Machine-learning estimates, not calculations

* I4/mmm Cs2HgO2(101) on P42/mnm MgH2(100): surrogate r²SCAN+rVV10 ideal work of separation 0.21 J/m^2
* cubic TaN(100)/SnSe(010) [Cmcm] interface: surrogate r²SCAN+rVV10 (remark: this method failed a lab check: work of separation) ideal work of separation 1.39 J/m^2
* cubic LuMg(100)/cubic BaNbO3(100) interface: surrogate r²SCAN+rVV10 ideal work of separation 2.51 J/m^2
* tetragonal Co2B(211)/cubic YbHg(100) interface: surrogate r²SCAN+rVV10 ideal work of separation 3.21 J/m^2
* NiAl(110)/Li3PO4(010) interface: surrogate r²SCAN+rVV10 (remark: this method failed a lab check: a work of adhesion's change between two substrates) ideal work of separation 0.58 J/m^2
* cubic PbS(100)/cubic SnTe(100) interface: surrogate r²SCAN+rVV10 ideal work of separation 0.38 J/m^2
* trigonal ZrTe2(0001)/cubic Rb2PtCl6(111) interface: surrogate r²SCAN+rVV10 (remark: this method failed a lab check: work of separation) ideal work of separation 0.24 J/m^2
* SnSe(010) [Cmcm]/hexagonal SrAs(10-10) interface: surrogate r²SCAN+rVV10 ideal work of separation 0.86 J/m^2
* P-62m TaN(10-11) on Pm-3m ZrIr3(110): surrogate r²SCAN+rVV10 ideal work of separation 4.11 J/m^2
* P4/mmm NbIr(101) on Fm-3m NaBr(110): surrogate r²SCAN+rVV10 (remark: this method failed a lab check: work of separation) ideal work of separation 0.68 J/m^2
* R-3m PtCoO2(0001) on Fm-3m Cs2GeF6(111): surrogate r²SCAN+rVV10 (remark: this method failed a lab check: work of separation) ideal work of separation 0.41 J/m^2
* rutile IrO2(100)/cubic C(111) interface: surrogate r²SCAN+rVV10 (remark: this method failed a lab check: work of separation) ideal work of separation 5.05 J/m^2